ML estimates for materials that may not exist (not first-principles results).

At the ML-r2SCAN level, monoclinic TmCuMo2O8 (thulium copper molybdenum oxide) (C2/c, #15) shows a B0 of 125 GPa.

At the ML-r2SCAN+rVV10 level, Ba7Mg2Sb2Te6 (P-3m1) shows a B0 of 33.0 GPa.